ML-r2SCAN predicts that amorphous Co63Mo19P18 (remark: a learned potential made the glass) has a material density of 8.63 g/cc.

ML-r²SCAN+rVV10 predicts that amorphous Fe92Nb8 oxynitride with 6% N (remark: a learned potential made the glass) has a material density of 5.20 g/cc.

ML-r²SCAN+rVV10 predicts that melt-quenched amorphous Ta₀.₅₇La₀.₄₃O₂.₀₇ (remark: a learned potential made the glass) has a material density of 7.31 g/cc.

ML-r²SCAN+rVV10 predicts that melt-quenched amorphous Na₀.₄₉Zr₀.₄₅W₀.₀₆O₁.₃₂₅ (remark: a learned potential made the glass) has a material density of 4.41 g/cc.

ML-r2SCAN gives a-Al₈₄P₁₆ (remark: a learned potential made the glass) a material density of 3.28 g/cc.

ML-r2SCAN gives melt-quenched amorphous N₃₅Zn₁₀Zr₅₅ (remark: a learned potential made the glass) a material density of 6.51 g/cc.

ML-r²SCAN+rVV10 gives melt-quenched amorphous Ga₄₁Ge₃₄Sb₂₅ (remark: a learned potential made the glass) a material density of 5.60 g/cc.

ML-r²SCAN+rVV10 gives amorphous Ti61Ge26La7Al6 oxide (remark: a learned potential made the glass) a material density of 4.17 g/cc.

ML-r²SCAN+rVV10 gives melt-quenched amorphous Ge₁₄Se₆₄Si₂₂ (remark: a learned potential made the glass) a material density of 3.61 g/cc.

ML-r²SCAN+rVV10 predicts that melt-quenched amorphous Si₀.₅₉B₀.₂₈Al₀.₁₃O₁.₇₉₅ (remark: a learned potential made the glass) has a material density of 2.16 g/cc.

ML-r²SCAN+rVV10 gives melt-quenched amorphous B₄₃Se₂₃Te₃₄ (remark: a learned potential made the glass) a material density of 4.52 g/cc.

ML-r2SCAN predicts that amorphous W40Co21P13B26 (remark: a learned potential made the glass) has a material density of 13.04 g/cc.